Crystal & Symmetry & Theory & Result \\
\hline
BaTe$_3$GeP & Cmcm & ML-DFT (r2SCAN) & imaginary part of the interband dielectric function at 2 eV 13.2 \\
NiIr2In8 & Cmc21 & ML-DFT (r2SCAN) & Poisson's coefficient ν 0.335 \\
MgHf2AlIr4 & R-3m & ML-DFT (r2SCAN) & reflectivity (450 nm) 38.1 % \\
Zr$_{11}$Cu$_{18}$ & I$\bar{4}$2d & ML-DFT (r2SCAN) & minimum unscreened plasma frequency 1.44 eV \\